Estimates from a network trained on simulations

With ML-r2SCAN+rVV10 with HSE06 band edges, we obtain for a H interstitial (H_i) in cadmium(II) selenide (CdSe) (F-43m) (remark: further charges may be stable) a charge-state transition level (+/0) referenced to the VBM of 1.47 eV.
With ML-HSE06, we obtain for C on O's site in ZnAlON (Pmc21) (remark: further charges may be stable) a charge-state transition level (+/0) referenced to the VBM of 0.74 eV.
Calculations on a N dopant on an O site (N_O) in zinc metavanadate (ZnV2O6) (C2/m) with ML-HSE06 (remark: further charges may be stable) yield a charge-state transition level (+/0) referenced to the VBM of 1.22 eV.
Calculations on an O monovacancy (V_O) in Zn2CdO3 (Imm2) with ML-DD-RSH-CAM (remark: further charges may be stable) yield a charge-state transition level (+/0) referenced to the VBM of 2.26 eV.
With ML-DD-RSH-CAM, we obtain for Cl on S's site in CaS3 (Aea2) (remark: further charges may be stable) a charge-state transition level (+/0) referenced to the VBM of 0.27 eV.
Calculations on a P-on-Si antisite defect (P_Si) in Si2B7P7 (R3m) with ML-r2SCAN with HSE06 band edges (remark: further charges may be stable) yield a charge-state transition level (+/0) referenced to the VBM of 1.40 eV.
With ML-r2SCAN with HSE06 band edges, we obtain for Sm at the C position in triclinic C11H8N2 (P-1) (remark: further charges may be stable; 4f levels left out) a charge-state transition level (+/0) referenced to the VBM of 1.61 eV.
Calculations on an Er dopant on an Au site (Er_Au) in Y3Au3Sb4 (I-43d) with ML-r2SCAN with HSE06 band edges (remark: further charges may be stable; 4f levels left out) yield a charge-state transition level (+/0) referenced to the VBM of 0.82 eV.
With ML-HSE06, we obtain for Cr on Ga's site in CuZnGaSe3 (Cm) (remark: further charges may be stable) a charge-state transition level (+/0) referenced to the VBM of 0.01 eV.
Calculations on a Pb dopant on a Tl site (Pb_Tl) in Tl2SnS3 (Cmcm) with ML-HSE06 (remark: further charges may be stable) yield a charge-state transition level (+/0) referenced to the VBM of 1.59 eV.
Calculations on Y on Tm's site in KLiTmF5 (P21/c) with ML-HSE06 (remark: further charges may be stable; 4f levels left out) yield a charge-state transition level (+/0) referenced to the VBM of 2.18 eV.
Calculations on a Tm dopant on a W site (Tm_W) in tungsten(IV) telluride (WTe2) (P63/mmc) with ML-r2SCAN+rVV10 with HSE06 band edges (remark: further charges may be stable; 4f levels left out) yield a charge-state transition level (+/0) referenced to the VBM of 0.10 eV.
With ML-r2SCAN+rVV10 with HSE06 band edges, we obtain for a N dopant on a S site (N_S) in arsenious sulfide (As2S3) (P-1) (remark: further charges may be stable) a charge-state transition level (+/0) referenced to the VBM of 0.47 eV.
With ML-r2SCAN with HSE06 band edges, we obtain for N on O's site in V2WO8 (Cm) (remark: further charges may be stable) a charge-state transition level (+/0) referenced to the VBM of 0.46 eV.
With ML-HSE06, we obtain for a Cl dopant on a S site (Cl_S) in copper tungsten sulfide (Cu2WS4) (I-42m) (remark: further charges may be stable) a charge-state transition level (+/0) referenced to the VBM of 1.31 eV.
With ML-r2SCAN+rVV10 with HSE06 band edges, we obtain for B vacancy in CaB2Se4 (Cccm) (remark: further charges may be stable) a charge-state transition level (+/0) referenced to the VBM of 0.72 eV.
With ML-HSE06, we obtain for a S monovacancy (v_S) in La3BeVS7 (P63) (remark: further charges may be stable) a charge-state transition level (+/0) referenced to the VBM of 1.41 eV.
Calculations on interstitial O in MgB2O4 (Cmce) with ML-r2SCAN with HSE06 band edges (remark: further charges may be stable) yield a charge-state transition level (+/0) referenced to the VBM of 1.12 eV.
With ML-DD-RSH-CAM, we obtain for a Si dopant on an Al site (Si_Al) in CdAlAsSe (R3m) (remark: further charges may be stable) a charge-state transition level (+/0) referenced to the VBM of 2.30 eV.
With ML-r2SCAN with HSE06 band edges, we obtain for Ga vacancy in Ag2GaBiS4 (I-4) (remark: further charges may be stable) a charge-state transition level (+/0) referenced to the VBM of 0.49 eV.
With ML-r2SCAN with HSE06 band edges, we obtain for a Ho dopant on a Zn site (Ho_Zn) in Sr9Cu2Zn4O14 (C2/m) (remark: further charges may be stable; 4f levels left out) a charge-state transition level (+/0) referenced to the VBM of 3.34 eV.
With ML-HSE06, we obtain for a Br dopant on an O site (Br_O) in tin(IV) oxide (SnO2) (Pbcn) (remark: further charges may be stable) a charge-state transition level (+/0) referenced to the VBM of 3.14 eV.
Calculations on a Te dopant on a Sb site (Te_Sb) in Cs3InSb2 (C2/m) with ML-r2SCAN+rVV10 with HSE06 band edges (remark: further charges may be stable) yield a charge-state transition level (+/0) referenced to the VBM of 0.95 eV.
Calculations on an O self-interstitial (O_i) in Be2Nb2O7 (C2/m) with ML-r2SCAN with HSE06 band edges (remark: further charges may be stable) yield a charge-state transition level (+/0) referenced to the VBM of 1.65 eV.
Calculations on a H interstitial (H_i) in scandium trichloride (ScCl3) (Pm-3m) with ML-HSE06 (remark: further charges may be stable) yield a charge-state transition level (+/0) referenced to the VBM of 3.51 eV.
Calculations on C on N's site in ScGaN2 (Pmc21) with ML-r2SCAN with HSE06 band edges (remark: further charges may be stable) yield a charge-state transition level (+/0) referenced to the VBM of 0.73 eV.
With ML-HSE06, we obtain for a Se monovacancy (V_Se) in Ag2MgSnSe2S2 (Fmm2) (remark: further charges may be stable) a charge-state transition level (+/0) referenced to the VBM of 0.23 eV.
Calculations on a Si dopant on an Al site (Si_Al) in aluminium nitride (AlN) (P63mc) with ML-r2SCAN (remark: further charges may be stable) yield a charge-state transition level (+/0) referenced to the VBM of 5.28 eV.
With ML-HSE06, we obtain for an As-on-Ge antisite defect (As_Ge) in Ge2BAs (P2/c) (remark: further charges may be stable) a charge-state transition level (+/0) referenced to the VBM of 0.56 eV.
Calculations on an O-on-Ir antisite defect (O_Ir) in CuIrO2 (P63/mmc) with ML-HSE06 (remark: further charges may be stable) yield a charge-state transition level (+/0) referenced to the VBM of 0.41 eV.
With ML-r2SCAN with HSE06 band edges, we obtain for a La dopant on a Sc site (La_Sc) in ordered Sc0.25Ga0.75N (Cm) (remark: further charges may be stable) a charge-state transition level (+/0) referenced to the VBM of 0.47 eV.
With ML-r2SCAN with HSE06 band edges, we obtain for an O monovacancy (V_O) in Sr3Sc2Be4O10 (Fmmm) (remark: further charges may be stable) a charge-state transition level (+/0) referenced to the VBM of 4.00 eV.